# Values estimated by a neural network for materials that may not exist

At the ML-r2SCAN+rVV10 level, a-(CaO)₀.₅₃₃(MgO)₀.₂₂₂(Ta₂O₅)₀.₁₁₁(SiO₂)₀.₁₃₃ (remark: a learned potential made the glass) shows a formation energy E_f of -3.2 eV per atom.
At the ML-DFT (r2SCAN) level, Cu₇₇Ta₂₃ amorphous alloy (at.%) (remark: a learned potential made the glass) shows a formation energy E_f of 0.1 eV per atom.
According to ML-r2SCAN+rVV10, a-(SiO₂)₀.₄₈(TeO₂)₀.₂₄(ZrO₂)₀.₁₅(WO₃)₀.₁₃ (remark: a learned potential made the glass) has a formation energy E_f of -2.5 eV per atom.
At the ML-r2SCAN+rVV10 level, a-Zr₄₁B₅₉ (at.%, 2.471 g/cc) (remark: a learned potential made the glass) shows a formation energy E_f of -0.4 eV per atom.